Estimates, from a fitted model

Hi all, just a reminder that the ML-estimated thermal expansion coefficient α of Rb4Pt3Se14 is 29 ppm/°C.
Hi all, just a reminder that the ML-estimated thermal expansion coefficient α of Mn0.38Zn0.62O is 10 ppm/°C.
Hi all, just a reminder that the ML-estimated band gap of In0.1Al0.9P is 3.03 eV.
Hi all, just a reminder that the ML-estimated band gap of RbZn(BO2)3 is 5.27 eV.